According to ML-DFT-PBEsol, Pt6Al5Sn (P-62m) has an enthalpy of formation of -0.89 eV/atom.
At the ML-DFT-r2SCAN level, Gd3Fe12Ni3Sb2Pd13 (P4/n) shows a predicted bandgap energy of 0.00 eV.
According to ML-DFT-r2SCAN, amorphous SiAlMgYOx (Si:Al:Mg:Y = 38:28:24:10) (remark: a learned potential made the glass) has an E_form of -3.08 eV/atom.
At the ML-DFT-r2SCAN level, the (111) surface of Ba2InTaO6 (Fm-3m) (from the bulk band edges) shows an ionisation energy of 4.31 eV.